Surrogate-model predictions:

ML-r²SCAN gives Sr<sub>3</sub>Sc<sub>7</sub>In<sub>7</sub>O<sub>24</sub> [C2/c] a birefringence of 0.031.
ML-r²SCAN predicts that Hf3Mn9Ge2Sb4 [P-62m] has an elastic constant (C13) of 48 GPa.
ML-r²SCAN+U gives MoTa<sub>2</sub>O<sub>6</sub> [P2<sub>1</sub>/c] an elastic constant (C33) of 360 GPa.
ML-r²SCAN+U predicts that CuSO<sub>4</sub> (cupric sulfate) [C222<sub>1</sub>] has a density of 3.54 g/cm³.
ML-r²SCAN predicts that a (120)-oriented surface of NaVO<sub>3</sub> (sodium vanadium trioxide) [Pbcm] has a filled surface states above valence top of 0.58 eV.
ML-r²SCAN predicts that NaAg(SbO<sub>2</sub>)<sub>2</sub> [Aea2] has a size of hydrostatic d of 5.27 pC/N.
ML-r²SCAN gives La<sub>5</sub>Y<sub>4</sub>Cu<sub>4</sub> [I4/m] a magnetic moment of 0.011 μB per atom.
ML-r²SCAN predicts that WPd<sub>5</sub>Pt<sub>2</sub> [Pbam] has a permittivity at 633 nm (ε1) of -14.3.
ML-r²SCAN predicts that monoclinic MnMo3C2 [Pc] has a states at the Fermi level of 0.442 per eV per atom.
ML-r²SCAN predicts that Zr<sub>4</sub>Ru<sub>2</sub>PdZn [R-3m] has a states at Fermi level of 0.65 per eV per atom.
ML-r²SCAN predicts that LaHf<sub>2</sub>Ge<sub>10</sub>BrO<sub>26</sub> [R-3m] (at a temperature of 300 K) has a median lifetime (heat carriers) of 7.2 ps.
ML-r²SCAN gives Ce<sub>6</sub>GaCuC<sub>2</sub> [I4/mcm] a log moment slope with log volume of 1.83.
ML-r²SCAN+rVV10 predicts that a film of Ti<sub>2</sub>GaC(0001) [P6<sub>3</sub>/mmc] on HfO<sub>2</sub>(101) [P4<sub>2</sub>/nmc] has an interface dipole of 1.25 eV.
ML-r²SCAN+rVV10 predicts that CsLa<sub>2</sub>AuSeS<sub>3</sub> [Cmcm] has a distance to the next valence band of 0.012 eV.
ML-r²SCAN predicts that MgGa<sub>2</sub>SeS<sub>6</sub> [C2/c] has an estimated least direct gap slope with log volume of -1.32 eV.
ML-r²SCAN gives CoRh<sub>6</sub>Ga [R-3m] a magnetic moment of 0.001 μB per atom.